Estimates, from a fitted model

# ML-estimated band gap [eV]; ML-estimated static dielectric constant
BCl₀.₇I₂.₃ | 3.5 4.31
Dy₂Mg₂InSbO₉ | 4.2 13.5
Ag₇SbS₆ | 1.1 15.5
Sr(OH)₂ | 6.2 8.1
LuSc₀.₉₈Al₀.₀₂Fe₂O₆ | 1.8 23.4
CsPrO₂ | 4.0 18.3
TbV₂Lu₀.₂Bi₀.₈O₈ | 2.7 19.7
Cs₆MnBi₂Nb₂Se₁₂ | 1.4 12.0
Rb₁.₉₂Cs₀.₀₄Se₃ (R3̄, #148) | 1.5 7.9
Ga₂SnHgSe₆ | 1.8 13.6
Hg0.7Be0.3Te | 0.77 16.1
Cu1.8S0.92Se0.08 | 2.0 13.6
CsCuGeS₃ | 2.2 8.2
Cu2Zn0.82Cd0.18SnS4 | 1.5 10.7
Li₀.₁₇Zn₀.₅Ge₁.₅Ga₀.₈₃N₃ | 3.2 10.0
CsMgP | 1.8 11.3
Rb₂Sb₈S₁₃ | 1.8 39.4
CuHg₃(SeCl₂)₂ | 1.9 12.4
Nb₂PdS₆ | 0.8 18.0
P₁.₉₈As₀.₀₂Rh (P2₁/c, #14) | 0.9 24.0
PH₆NS₄ | 3.3 5.8
K2SMo3O12 | 3.2 9.4
Ti₀.₉₄Nb₀.₀₆TlSe₂ | 0.62 39.1
ZnAg2S2 | 1.7 14.6